ML estimates for materials that may not exist (not simulated directly).

compound & symmetry & functional & remark & result \\
\hline
ZrTaTi₅MnRh₃ & P31m & ML-DFT-r2SCAN & - & modulus of rigidity (G) 67 GPa \\
ordered Na₀.₅Li₁.₅TiF₆ & R3̄c & ML-DFT-HSE06 & - & predicted band gap E_g 6.85 eV \\
P-62m TaN(10-10) on Fm-3m Na2S(111) & - & ML-r2SCAN+rVV10 & this method failed a lab check & separation work 1.35 J m-2 \\
stannite Cu₂CdSnTe₄(001) with an α2-Ti₃Al(0001) overlayer & - & ML-r2SCAN+rVV10 with HSE06 band edges & this method failed a lab check & n-type barrier height 0.30 eV \\